These calculated values have been blurred a little, so none is exact

crystal, symmetry, system, theory, remark, result
monoclinic HfO2, -, Ca_Hf substitutional defect with S on the O sublattice as its nearest neighbour, approximate HSE06, -, binding energy of the -2 complex 0.73 eV
HfZrO4, Pc, "O vacancy beside Mg substituting for Hf, an ordered alloy", approximate HSE06, -, location of ε(0/-1) above the valence band edge 4.65 eV
diamond cubic Si, Fd-3m, complex of C replacing a Si atom and a missing Si atom, approximate HSE06, -, fixed-charge binding energy (q = 0) 0.68 eV
monoclinic ZrO2, P21/c, vacancy of O next to interstitial H, approximate HSE06, the atom fills the vacancy, transition level above valence band (+1/0) 5.67 eV
SiC, -, "Ga on Si moving with a neighbouring V_Si [-2], 3C, unpaired electrons: 3", approximate r2SCAN, "The lowest form has the vacancy as far from the guest as the definition allows, so they may repel, and be kept together only by the definition; If the spin changes on the way, to 1 unpaired electrons, the barrier in r2SCAN could be as low as 3.69 eV; If the spin changes on the way, to 1 unpaired electrons, the barrier in HSE06 could be as low as 3.60 eV", hopping barrier for long-range diffusion (in all three dimensions) 3.35 eV
wurtzite GaN, -, boron substituting for gallium next to a boron atom occupying a gallium site, approximate HSE06, -, location of ε(+1/0) above the valence band edge 0.45 eV
β-Ga2O3, -, Ca on Ga's site next to Ti on Ga's site, approximate HSE06, -, pair binding energy for a Fermi level at the conduction band's bottom 0.16 eV
theta-Al2O3, -, nearest-neighbour configuration of Mg at a site normally held by Al and Si occupying one Al site, approximate HSE06, -, transition level above valence band (0/-2) 6.84 eV
quartz (SiO2), P3221, Zr at a Si site beside a Sn atom occupying a Si site, approximate HSE06, the host may rearrange around Sn_Si–Zr_Si(-1), "0/-1 level, VBM-referenced 6.31 eV"